Calculated results with some random noise added

{"formula": "bcc W", "case": "mobile interstitial H", "xc": "approximate r2SCAN", "migration barrier (in all three dimensions) [eV]": 0.36}
{"formula": "α-Al2O3", "case": "Zr_i [+4]", "xc": "approximate r2SCAN", "remark": "2 of the search's elastic bands or relaxations gave no result, which could hide a lower path", "migration enthalpy (in all three dimensions) [eV]": 3.86}
{"formula": "monoclinic HfO2", "case": "S_O–V_O pair, q = +2", "xc": "approximate r2SCAN", "rate-limiting migration barrier (within the (1 0 0) plane) [eV]": 2.19}
{"formula": "ZrSiO4", "sg": "I41/amd", "case": "La_int with charge +3, zircon-type", "xc": "approximate r2SCAN", "remark": "In r2SCAN a form with the displaced host atom further from the guest, or the host further rearranged, lies up to 0.2 eV below the lowest compact form", "migration barrier (along [0 0 1]) [eV]": 1.42}
{"formula": "ZnSe", "sg": "F-43m", "case": "Ag_int [+1], zinc-blende", "xc": "approximate HSE06", "migration barrier (in all three dimensions) [eV]": 0.2}
{"formula": "Ga2O3", "sg": "C2/m", "case": "substitutional C on the O sublattice diffusing with a O vacancy carrying total charge 0, β-phase", "xc": "approximate HSE06", "migration enthalpy (along [0 1 0]) [eV]": 2.88}
{"formula": "HfZrO4", "sg": "Pc", "case": "interstitial Mn diffusion, ordered ferroelectric, charge +3, unpaired electrons: 4", "xc": "approximate r2SCAN", "hopping barrier for long-range diffusion (along [1 0 0]) [eV]": 2.02}
{"formula": "rock-salt MgO", "case": "Ga interstitial, q = +3", "xc": "approximate r2SCAN", "hopping barrier for long-range diffusion (in all three dimensions) [eV]": 0.62}
{"formula": "zinc-blende ZnS", "case": "+4 state of Hf atom at an interstitial site", "xc": "approximate r2SCAN", "remark": "In r2SCAN a form with the displaced host atom further from the guest, or the host further rearranged, lies up to 0.3 eV below the lowest compact form", "hopping barrier for long-range diffusion (in all three dimensions) [eV]": 0.45}
{"formula": "AlN", "sg": "P63mc", "case": "Ru migration by the interstitial mechanism, wurtzite, charge +1, unpaired electrons: 1", "xc": "approximate r2SCAN", "remark": "r2SCAN's barrier changed by +0.38 eV from the smaller supercell to the larger, so it may not be converged in the cell's size; The lowest form's or the saddle's largest moves, in the smaller cell and then in HSE06, add up to over 0.8 Å, so HSE06's value is less sure", "migration enthalpy (within the (0 0 1) plane) [eV]": 1.82}
{"formula": "C", "case": "diffusing As interstitials in the -1 charge state, diamond-cubic", "xc": "approximate r2SCAN", "remark": "The program warned of excitonic_instability at the lowest form or on the highest hop, so an electronic state may not be the lowest; At the highest saddle the closed shell isn't the lowest electronic state; If the spin changes on the way, to 2 unpaired electrons, the barrier in r2SCAN could be as low as 7.31 eV; If the spin changes on the way, to 2 unpaired electrons, the barrier in HSE06 could be as low as 7.57 eV", "kinetic barrier to long-range diffusion (in all three dimensions) [eV]": 8.38}
{"formula": "rutile GeO2", "case": "Ga_Ge–V_Ge complex in the -5 charge state", "xc": "approximate r2SCAN", "remark": "The guest and the vacancy have formal charges of one sign, so they may repel, and be kept together only by the definition", "migration energy (along [1 -1 0]) [eV]": 2.69}
{"formula": "InP", "case": "interstitial Ca atoms with charge +2, zinc-blende", "xc": "approximate r2SCAN", "migration barrier (in all three dimensions) [eV]": 1.45}
{"formula": "Si2N2O", "sg": "Cmc21", "case": "Ag migration by the interstitial mechanism, orthorhombic, charge +1", "xc": "approximate r2SCAN", "rate-limiting migration barrier (along [0 0 1]) [eV]": 0.38}
{"formula": "ZnTe", "sg": "F-43m", "case": "interstitial Ni atoms with charge +1, zinc-blende, unpaired electrons: 1", "xc": "approximate r2SCAN", "remark": "By the program's test, r2SCAN's top is a crossing of two electronic states, and not a smooth saddle", "energy barrier for diffusion (excluding formation) (in all three dimensions) [eV]": 0.11}
{"formula": "Ir", "sg": "Fm-3m", "case": "vacancy-mediated Ge_Ir (V_Ir partner), fcc", "xc": "approximate r2SCAN", "migration barrier (in all three dimensions) [eV]": 2.29}
{"formula": "bcc Ta", "sg": "No. 229", "case": "vacancy-assisted diffusion of substitutional vanadium on Ta sites", "xc": "approximate r²SCAN", "barrier to long-range migration in three dimensions [eV]": 0.94}
{"formula": "rhombohedral LaAlO3", "case": "+1 state of vacancy-mediated Cl_O (V_O partner)", "xc": "approximate r2SCAN", "remark": "The final single points moved r2SCAN's barrier by +0.20 eV, so it depends on the k-points, or on which electronic state a run finds", "energy barrier for diffusion (excluding formation) (at least along [1 1 0]) [eV]": 3.75}
{"formula": "BeO", "sg": "P63mc", "case": "vacancy-mediated sodium diffusion, wurtzite, on Be's site, paired with a vacancy of Be, charge -3", "xc": "approximate r2SCAN", "remark": "The guest and the vacancy have formal charges of one sign, so they may repel, and be kept together only by the definition", "long-range migration barrier (within the (0 0 1) plane) [eV]": 2.62}
{"formula": "La2O3", "case": "+1 state of the interstitial Al atom, hexagonal", "xc": "approximate r2SCAN", "remark": "The lowest form's or the saddle's largest moves, in the smaller cell and then in HSE06, add up to over 0.8 Å, so HSE06's value is less sure", "migration barrier (within the (0 0 1) plane) [eV]": 1.48}
{"formula": "BN", "case": "H atom at an interstitial site in charge state -1, hexagonal", "xc": "approximate r2SCAN", "migration barrier (within the (0 0 1) plane) [eV]": 0.41}
{"formula": "NiSi2", "case": "mobile interstitial N, fluorite-type", "xc": "approximate r2SCAN", "remark": "The final single points moved r2SCAN's barrier by +0.14 eV, so it depends on the k-points, or on which electronic state a run finds", "kinetic barrier to long-range diffusion (in all three dimensions) [eV]": 0.64}
{"formula": "SnO2", "case": "diffusing Ga interstitials carrying total charge +3, rutile", "xc": "approximate r2SCAN", "long-range migration barrier (along [0 0 1]) [eV]": 0.19}
{"formula": "zinc-blende GaAs", "case": "mobile interstitial Cl in charge state +1", "xc": "approximate r2SCAN", "migration energy (in all three dimensions) [eV]": 1.61}
{"formula": "ZnO", "sg": "P63mc", "case": "magnesium hopping via vacancies, wurtzite, on Zn's site, paired with a vacancy of Zn, charge -2", "xc": "approximate HSE06", "kinetic barrier to long-range diffusion (within the (0 0 1) plane) [eV]": 1.16}
{"formula": "YOF", "sg": "R-3m", "case": "migration of interstitial Ni, rhombohedral, charge +2, unpaired electrons: 2", "xc": "approximate r2SCAN", "remark": "In r2SCAN the search met a form with two or more host atoms on other elements' sites, 2.5 eV under the path's top", "migration energy (within the (0 0 1) plane) [eV]": 3.32}
{"formula": "fluorite CaF2", "case": "Ag atom at an interstitial site carrying total charge +1", "xc": "approximate r2SCAN", "remark": "r2SCAN's barrier changed by -0.33 eV from the smaller supercell to the larger, so it may not be converged in the cell's size", "migration barrier (in all three dimensions) [eV]": 1.88}
{"formula": "rutile TiO2", "case": "Cl(O) diffusing via V(O) with charge +3", "xc": "approximate HSE06", "long-range migration barrier (in all three dimensions) [eV]": 1.49}
{"formula": "CdTe", "sg": "F-43m", "case": "interstitial In in the +3 charge state, zinc-blende", "xc": "approximate r2SCAN", "remark": "In r2SCAN a form with the displaced host atom further from the guest, or the host further rearranged, lies up to 0.6 eV below the lowest compact form", "migration barrier (in all three dimensions) [eV]": 1.29}